# Surrogate-model predictions (not simulated directly)

Calculations on monoclinic Ag5Ga2As4 in C2/m with ML-r²SCAN yield a real part ε1 of the complex permittivity for 633 nm light of 8.6.
Calculations on cubic Sr4Zn3Si3O13 in P-43n with ML-r²SCAN+U yield a TD derived from the average phonon frequency of 749 K.
With ML-r²SCAN, we obtain for tetragonal Ca2HfPt4Sn3 in P-4m2 a T_vis of a 10 nm film of 34.2 %.
Calculations on Ca2Au4Ge5 in Fmmm with ML-r²SCAN yield a D_calc of 8.89 g/cc.
With ML-r²SCAN, we obtain for monoclinic Ti2SnPoO7 in C2/m (at 300 K) a CV of 2.44 MJ/(m³ K).
With ML-r²SCAN+rVV10, we obtain for Th2N2Te (103) (I4/mmm) covered by TaN (10-10) (P-6m2) a dipole-induced potential shift at the interface of 1.55 eV.
Calculations on monoclinic Pd2MoO in Cc with ML-r²SCAN yield a modulus of elasticity of 151 GPa.
Calculations on triclinic Sc(NH3)3F3 in P-1 with ML-r²SCAN+rVV10 shifted to the HSE06 gap yield an Abbe number of 69.